Estimated by a model fitted to DFT

{"formula": "bixbyite In2O3", "case": "C_In-Ge_In pair", "xc": "ML-HSE06", "remark": "shallow levels aren't counted", "+2/+1 level, VBM-referenced [eV]": 2.58}
{"formula": "2H-MoS2", "sg": "P63/mmc", "case": "first-neighbour pair formed by one W atom in place of a host Mo atom and the Ge_Mo substitutional defect", "xc": "ML-predicted HSE06", "remark": "shallow levels aren't counted", "0/-1 level relative to the VBM [eV]": 0.23}
{"formula": "CuAu-I ordered InGaAs2", "sg": "P-4m2", "case": "W on In's site next to interstitial Co, an ordered alloy", "xc": "estimated HSE06", "remark": "shallow levels aren't counted", "thermodynamic charge transition level (+1/0) from the valence band [eV]": 0.57}
{"formula": "beta-Si3N4", "case": "Ga_N substitutional defect and Ag substituting for Si side by side", "xc": "ML-predicted HSE06", "remark": "shallow levels aren't counted", "location of ε(0/-1) above the valence band edge [eV]": 2.4}